Rough figures, taken from calculations and perturbed at random

approximate HSE06 run on Hf0.5Zr0.5O2 in hafnia's polar orthorhombic form, with Hf and Zr in alternate (001) planes, Y occupying one Hf site immediately neighbouring one Mg atom in place of a host Hf atom (remark: Mg_Hf–Y_Hf can rearrange into a lower defect; the host may rearrange around Mg_Hf(0)) finished: charge-neutral pair binding energy = 1 eV
approximate HSE06 run on monoclinic HfO2 in P21/c, single F atom replacing O adjacent to one N atom in an interstitial position (remark: F_O–N_i can rearrange into a lower defect; N_i can rearrange into a lower defect) finished: charge-conserving binding energy for F_O(+1) + N_i(+2) → F_O–N_i(+3) = 0.07 eV
approximate HSE06 run on α-CaF2, Na substituting for Ca paired with the H interstitial at nearest-neighbour distance finished: binding energy in the neutral charge state = 5.87 eV
approximate HSE06 run on quartz (SiO2) in P3221, Zr-on-Si substitution in the first coordination shell of the Na interstitial finished: neutral-state association energy = 0.92 eV
approximate HSE06 run on hafnon, HfSiO4, substitutional Y on the Hf site immediately neighbouring the Si-on-Hf substitution finished: binding energy of the pair in charge state 0 = 0.74 eV
approximate HSE06 run on β-Ga2O3, complex of beryllium on the gallium site and chlorine at an oxygen site finished: fixed-charge binding energy for Be_Ga(+1) + Cl_O(+1) → Be_Ga–Cl_O(+2) = 0.65 eV
approximate HSE06 run on wurtzite AlN, S_N-S_N pair finished: binding energy for S_N(+1) + S_N(+1) → S_N–S_N(+2) = -0.92 eV
approximate HSE06 run on germanium, P occupying one Ge site as a nearest neighbour of a single Sb atom replacing Ge finished: binding energy (positive if they attract) (Fermi level at the valence band's top) = -0.42 eV